According to ML-r2SCAN, Fr2TiSi3O9 [P63/m] (remark: without LO-TO splitting) has a highest optical phonon frequency at Γ of 1127 cm⁻¹.